W(110) bonded to Sr-terminated SrHfO3(010) (orthorhombic perovskite structure); ML-r²SCAN+rVV10 with HSE06 band edges; Schottky barrier Φn: 1.6 eV
Os(0001) bonded to SnO2(101) (rutile structure); ML-r²SCAN+rVV10 with HSE06 band edges; Schottky barrier Φn: 0.3 eV
Zn(0001) bonded to YTaO4(010) (M′-fergusonite structure); ML-r²SCAN+rVV10 with HSE06 band edges; Schottky barrier Φn: 1.0 eV
Pt3Sn(111) bonded to LiTaO3(10−10) (lithium niobate structure); ML-r²SCAN+rVV10 with HSE06 band edges; Schottky barrier Φn: 2.0 eV
Cu(111) bonded to BeO(11−20) (wurtzite structure); ML-r²SCAN+rVV10 with HSE06 band edges; Schottky barrier Φn: 5.2 eV
V(110) bonded to CaWO4(112) (scheelite structure); ML-r²SCAN+rVV10 with HSE06 band edges; Schottky barrier Φn: 1.1 eV
Mo(110) bonded to BaO-terminated BaZrO3(001) (cubic perovskite structure); ML-r²SCAN+rVV10 with HSE06 band edges; Schottky barrier Φn: 1.0 eV
Ni(111) bonded to MoO3(100) (molybdite structure); ML-r²SCAN+rVV10 with HSE06 band edges; Schottky barrier Φn: 0.4 eV
Pd(001) bonded to PbO(001) (litharge structure); ML-r²SCAN+rVV10 with HSE06 band edges; Schottky barrier Φn: 0.9 eV
Rh(111) on PbO(001) (litharge structure); ML-r²SCAN+rVV10 with HSE06 band edges; Schottky barrier Φn: 0.8 eV
Pt(001) bonded to MgTiO3(0001) (ilmenite structure); ML-r²SCAN+rVV10 with HSE06 band edges; Schottky barrier Φn: 2.8 eV
CuAu(101) on LiGaO2(010) (β-NaFeO2 structure); ML-r²SCAN+rVV10 with HSE06 band edges; Schottky barrier Φn: 2.0 eV
Mg(0001) bonded to GeO2(101) (rutile structure); ML-r²SCAN+rVV10 with HSE06 band edges; Schottky barrier Φn: 0.2 eV
Ag(111) on MgWO4(010) (wolframite structure); ML-r²SCAN+rVV10 with HSE06 band edges; Schottky barrier Φn: 1.0 eV
Co(0001) on ZnF2(110) (rutile structure); ML-r²SCAN+rVV10 with HSE06 band edges; Schottky barrier Φn: 1.7 eV
Pt3Sn(111) bonded to ZrO2(001) (baddeleyite structure); ML-r²SCAN+rVV10 with HSE06 band edges; Schottky barrier Φn: 1.7 eV
Fe(110) bonded to Zr-terminated CaZrO3(010) (orthorhombic perovskite structure); ML-r²SCAN+rVV10 with HSE06 band edges; Schottky barrier Φn: 2.0 eV
Al(001) bonded to LaGaO3(010) (orthorhombic perovskite structure); ML-r²SCAN+rVV10 with HSE06 band edges; Schottky barrier Φn: 1.8 eV
TiAl(101) bonded to Si3N4(10−10) (β-silicon nitride structure); ML-r²SCAN+rVV10 with HSE06 band edges; Schottky barrier Φn: 3.1 eV
Pt(111) bonded to CeO2(110) (fluorite structure); ML-r²SCAN+rVV10 with HSE06 band edges; Schottky barrier Φn: 1.2 eV
NiAl(110) bonded to LiTaO3(11−20) (lithium niobate structure); ML-r²SCAN+rVV10 with HSE06 band edges; Schottky barrier Φn: 1.1 eV
Cr(110) bonded to ZnO(10−10) (wurtzite structure); ML-r²SCAN+rVV10 with HSE06 band edges; Schottky barrier Φn: -0.3 eV
Ga(010) bonded to Nb2O5(110) (B-type pentoxide structure); ML-r²SCAN+rVV10 with HSE06 band edges; Schottky barrier Φn: 0.7 eV
Au(001) bonded to Bi2O3(010) (bismite structure); ML-r²SCAN+rVV10 with HSE06 band edges; Schottky barrier Φn: 1.7 eV
V(110) bonded to Ga2O3(010) (β-gallia structure); ML-r²SCAN+rVV10 with HSE06 band edges; Schottky barrier Φn: 0.4 eV
Os(0001) bonded to LaPO4(001) (monazite structure); ML-r²SCAN+rVV10 with HSE06 band edges; Schottky barrier Φn: 3.5 eV
Cr(110) on BiOCl(001) (matlockite structure); ML-r²SCAN+rVV10 with HSE06 band edges; Schottky barrier Φn: -0.1 eV
CuAu(101) bonded to LaOCl(001) (matlockite structure); ML-r²SCAN+rVV10 with HSE06 band edges; Schottky barrier Φn: 2.1 eV
Mo(110) bonded to CaWO4(001) (scheelite structure); ML-r²SCAN+rVV10 with HSE06 band edges; Schottky barrier Φn: 1.3 eV
NiAl(110) bonded to NaCl(110) (rock salt structure); ML-r²SCAN+rVV10 with HSE06 band edges; Schottky barrier Φn: 3.0 eV
Cu(111) bonded to LaScO3(010) (orthorhombic perovskite structure); ML-r²SCAN+rVV10 with HSE06 band edges; Schottky barrier Φn: 3.3 eV
Re(0001) bonded to InTaO4(010) (wolframite structure); ML-r²SCAN+rVV10 with HSE06 band edges; Schottky barrier Φn: 1.6 eV